Estimates, from a fitted model

Columns: ML-estimated volume per atom [Å³/atom]; ML-estimated linear thermal expansivity [10⁻⁶/K]; ML-estimated Debye temperature [K]
SrN4Cl3O2F2: 18.35 29.2 190
KLa2AgSe4 (space group Cmcm, No. 63): 28.6 15.6 200
NdGePt2 (space group P6222, No. 180): 19.20 11.1 230
GdBr3O9: 15.21 28.3 260
Hf2Nb: 20.9 7.2 160
K2Bi (space group Pnma): 41.4 35.8 140
Cs4CoMoC8N8O3: 20.7 17.4 210
Dy3CdI3: 32.9 18.1 160
FeSnPO4F: 13.61 10.4 360
Cs4Zn3CdF12: 16.64 17.7 290
Os2P: 13.54 7.1 360
Mg2SbP2HO10: 11.12 8.6 530
NH4Ga(NH3)I4: 19.93 27.9 150
LiAs4ClO6: 15.94 22.3 280
Na3MnNiO6 (space group R-3c, No. 167): 10.95 16.9 470
CaMgNi: 21.9 19.1 310